ML-r2SCAN gives the (01-14) face of Y-Ca-Zn compound Y2CaZn3 (P-3m1) a work function of 3.31 eV.

ML-r2SCAN gives the copper magnesium molybdenum oxide CuMg2MoO6 (P1) a rigidity modulus of 63 GPa.

ML-r2SCAN gives the Mg-Ru-Zn compound Mg3Ru2Zn (P4/mmm) a plasma energy ħω_p of 4.89 eV.

ML-HSE06 predicts that a V_Cu center in CuAsGeS4 (I-4) (remark: further charges may be stable) has a trap level Et − Ev (-1/0) of 0.19 eV.